Neural-network predictions

Q: What does ML-r2SCAN, quasi-harmonic to first order give for HfSc6RuRhAu2 (space group Imm2)?
A: The r²SCAN orientation-averaged coefficient of linear thermal expansion at 300 K is 9.7 ppm/°C.

Q: What does ML-r2SCAN+rVV10 give for Al3Ga3Sn2Ge2As10 (space group I-42d)?
A: The mean linear CTE at 300 K is 5.7 ppm/°C.

Task: estimate the ML-r²SCAN result for MnCu7 (space group Fm-3m).
Answer: mean linear CTE at 300 K 15.3 ppm/°C

Q: What does ML-r2SCAN, quasi-harmonic to first order give for CdScGaS4 (space group P4322)?
A: The r²SCAN orientation-averaged coefficient of linear thermal expansion at 300 K is 7.5 ppm/°C.

Task: estimate the ML-r²SCAN result for Tm3Pt (space group Pm-3n).
Answer: mean linear CTE at 300 K 10.9 ppm/°C

Task: estimate the ML-r2SCAN, quasi-harmonic to first order result for Al3Co10Si8Pd3 (space group P63/mmc).
Answer: r²SCAN orientation-averaged coefficient of linear thermal expansion at 300 K 9.5 ppm/°C

Q: What does ML-r²SCAN give for Hf3O (space group R32)?
A: The mean linear CTE at 300 K is 6.7 ppm/°C.

Task: estimate the ML-r²SCAN result for Y3NiPd (space group Pnnm).
Answer: mean linear CTE at 300 K 11.3 ppm/°C

Q: What does ML-r2SCAN, quasi-harmonic to first order give for Ti3Ir4Al (space group P4/mmm)?
A: The r²SCAN orientation-averaged coefficient of linear thermal expansion at 300 K is 8.0 ppm/°C.

Task: estimate the ML-r2SCAN, quasi-harmonic to first order result for TiCrIr6 (space group P-6m2).
Answer: r²SCAN orientation-averaged coefficient of linear thermal expansion at 300 K 6.9 ppm/°C

Q: What does ML-r²SCAN give for tungsten monocarbide (WC) (space group P-6m2)?
A: The mean linear CTE at 300 K is 3.6 ppm/°C.

Q: What does ML-r2SCAN, quasi-harmonic to first order give for barium fluosilicate (BaSiF6) (space group F-43m)?
A: The r²SCAN orientation-averaged coefficient of linear thermal expansion at 300 K is 19.6 ppm/°C.

Task: estimate the ML-r2SCAN, quasi-harmonic to first order result for Ti3V6C11 (space group R-3m).
Answer: r²SCAN orientation-averaged coefficient of linear thermal expansion at 300 K 6.4 ppm/°C

Task: estimate the ML-r2SCAN, quasi-harmonic to first order result for InScO3 (space group R-3c).
Answer: r²SCAN orientation-averaged coefficient of linear thermal expansion at 300 K 5.5 ppm/°C

Q: What does ML-r²SCAN give for LaCoRhO4 (space group P-3m1)?
A: The mean linear CTE at 300 K is 5.7 ppm/°C.

Q: What does ML-r²SCAN give for Lu6FeSb2 (space group P-62m)?
A: The mean linear CTE at 300 K is 12.0 ppm/°C.

Q: What does ML-r²SCAN give for Ta2Zn9Si2N12 (space group I-4)?
A: The mean linear CTE at 300 K is 4.5 ppm/°C.

Q: What does ML-r2SCAN, quasi-harmonic to first order give for ScZr4Se8 (space group R-3m)?
A: The r²SCAN orientation-averaged coefficient of linear thermal expansion at 300 K is 12.7 ppm/°C.

Q: What does ML-r2SCAN, quasi-harmonic to first order give for SnCO4 (space group Cmmm)?
A: The r²SCAN orientation-averaged coefficient of linear thermal expansion at 300 K is 5.2 ppm/°C.

Task: estimate the ML-r2SCAN, quasi-harmonic to first order result for TiNb2C2 (space group R-3m).
Answer: r²SCAN orientation-averaged coefficient of linear thermal expansion at 300 K 5.1 ppm/°C

Q: What does ML-r2SCAN, quasi-harmonic to first order give for GaIn2P3 (space group Cc)?
A: The r²SCAN orientation-averaged coefficient of linear thermal expansion at 300 K is 5.2 ppm/°C.

Q: What does ML-r2SCAN+rVV10 give for MgMnS2 (space group P-4m2)?
A: The mean linear CTE at 300 K is 4.1 ppm/°C.

Task: estimate the ML-r2SCAN, quasi-harmonic to first order result for Hf3VB8 (space group P6/mmm).
Answer: r²SCAN orientation-averaged coefficient of linear thermal expansion at 300 K 5.5 ppm/°C

Task: estimate the ML-r2SCAN, quasi-harmonic to first order result for Cd2Te3O9 (space group P2_1/c).
Answer: r²SCAN orientation-averaged coefficient of linear thermal expansion at 300 K 9.5 ppm/°C